Estimated by a model fitted to DFT

We ran estimated HSE06 on a nearest-neighbor pair of a C interstitial and a Ga atom occupying a Zr site in monoclinic ZrO2 (remark: shallow levels aren't counted) and found that its -1/-3 charge-state transition energy above the VBM is 3.95 eV. We ran ML-HSE06 on the Te_C-Cl_i complex in 3C-SiC (remark: shallow levels aren't counted) and found that its +3/+1 level, VBM-referenced is 1.03 eV. We ran ML-predicted HSE06 on Sc on Hf's site next to interstitial Ni in monoclinic HfO2 (remark: shallow levels aren't counted) and found that its position of the 0/-1 level above the VBM is 3.58 eV. We ran surrogate HSE06 on La on Ga's site next to Zn on Ga's site in β-Ga2O3 (remark: shallow levels aren't counted) and found that its ε(+1/0) − E_V is 0.69 eV.